C$_{17}$H$_{16}$INO$_2$ (P2$_1$, no. 4) was studied in ML-r2SCAN meta-GGA, where its largest gap in the phonon spectrum equals 1357 cm⁻¹.

Within ML-r2SCAN meta-GGA, Ca2Fe2S5 (Cmc21) is found to have a largest gap in the phonon spectrum of 22 cm⁻¹.

Within ML-r2SCAN+rVV10, BaAu$_2$GeTe$_3$S (P1, no. 1) is found to have a largest gap in the phonon spectrum of 99 cm⁻¹.

HgN2 (Pa-3) was studied in ML-r2SCAN meta-GGA, where its largest gap in the phonon spectrum equals 890 cm⁻¹.

Within ML-r2SCAN+U+rVV10, tungsten(V) oxide (W$_2$O$_5$) (I4$_1$/a, no. 88) is found to have a largest gap in the phonon spectrum of 78 cm⁻¹.

Ca2(SO3)(SO4) (P213) was studied in ML-r2SCAN meta-GGA, where its largest gap in the phonon spectrum equals 323 cm⁻¹.

Within ML-r2SCAN meta-GGA, Cs$_4$Mg$_3$F$_{10}$ (Cmce, no. 64) is found to have a largest gap in the phonon spectrum of 20 cm⁻¹.

Cr$_2$BGa (P6$_3$/mmc, no. 194) was studied in ML-r2SCAN meta-GGA, where its largest gap in the phonon spectrum equals 162 cm⁻¹.

Within ML-r2SCAN meta-GGA, KMgCdPO$_5$ (P-1, no. 2) is found to have a largest gap in the phonon spectrum of 241 cm⁻¹.

KNd2NbO6 (P21/c) was studied in ML-r2SCAN meta-GGA, where its largest gap in the phonon spectrum equals 35 cm⁻¹.

Within ML-r2SCAN meta-GGA, Sr$_6$HoY(BO$_3$)$_6$ (R-3, no. 148) is found to have a largest gap in the phonon spectrum of 254 cm⁻¹.

Ir$_3$C$_2$ (Pnma, no. 62) was studied in ML-r2SCAN meta-GGA, where its largest gap in the phonon spectrum equals 181 cm⁻¹.

HfTi5C6 (C2/m) was studied in ML-r2SCAN meta-GGA, where its largest gap in the phonon spectrum equals 44 cm⁻¹.

triclinic CsTiV3O10 (P1) was studied in ML-r2SCAN meta-GGA, where its largest gap in the phonon spectrum equals 110 cm⁻¹.

Na3FeO3 (P21/c) was studied in ML-r2SCAN meta-GGA, where its largest gap in the phonon spectrum equals 98 cm⁻¹.

Within ML-r2SCAN+rVV10, LiSrBr$_3$ (Pnma, no. 62) is found to have a largest gap in the phonon spectrum of 30 cm⁻¹.

Within ML-r2SCAN meta-GGA, Pr$_2$V$_2$O$_7$Cl$_2$ (C2/m, no. 12) is found to have a largest gap in the phonon spectrum of 156 cm⁻¹.

Within ML-r2SCAN meta-GGA, MgCu$_3$F$_8$ (P-4m2, no. 115) is found to have a largest gap in the phonon spectrum of 7 cm⁻¹.

AlSiS$_3$ (C2/m, no. 12) was studied in ML-r2SCAN+rVV10, where its largest gap in the phonon spectrum equals 36 cm⁻¹.

Within ML-r2SCAN meta-GGA, NdYAl (I4/mmm) is found to have a largest gap in the phonon spectrum of 20 cm⁻¹.

Within ML-r2SCAN meta-GGA, FeRhF6 (R-3) is found to have a largest gap in the phonon spectrum of 61 cm⁻¹.

silver selenogallate (AgGaSe$_2$) (P2/c, no. 13) was studied in ML-r2SCAN meta-GGA, where its largest gap in the phonon spectrum equals 14 cm⁻¹.

Within ML-r2SCAN+rVV10, TlCu2ICl2 (P21/m) is found to have a largest gap in the phonon spectrum of 13 cm⁻¹.

Within ML-r2SCAN+U, dibarium ferrite (Ba$_2$Fe$_2$O$_5$) (Ima2, no. 46) is found to have a largest gap in the phonon spectrum of 14 cm⁻¹.

hexagonal Ag3Y2CaRbTe6 (#176) was studied in ML-r2SCAN meta-GGA, where its largest gap in the phonon spectrum equals 4 cm⁻¹.

Within ML-r2SCAN+U, Mn$_2$ScTaO$_6$ (R3, no. 146) is found to have a largest gap in the phonon spectrum of 71 cm⁻¹.

LiV$_2$O$_5$ (Pm, no. 6) was studied in ML-r2SCAN+U, where its largest gap in the phonon spectrum equals 54 cm⁻¹.

Within ML-r2SCAN meta-GGA, MoZrNb$_2$O$_{10}$ (Fddd, no. 70) is found to have a largest gap in the phonon spectrum of 101 cm⁻¹.

Within ML-r2SCAN meta-GGA, Na$_2$BeAlGaN$_2$O$_{10}$ (R3m, no. 160) is found to have a largest gap in the phonon spectrum of 230 cm⁻¹.

Pr3Sr3TaSn2O14 (P321) was studied in ML-r2SCAN meta-GGA, where its largest gap in the phonon spectrum equals 39 cm⁻¹.

Nb8V2Zn5Fe2Ag5 (P-4m2) was studied in ML-r2SCAN meta-GGA, where its largest gap in the phonon spectrum equals 4 cm⁻¹.

Within ML-r2SCAN+rVV10, RaV$_2$F$_{12}$ (C2, no. 5) is found to have a largest gap in the phonon spectrum of 117 cm⁻¹.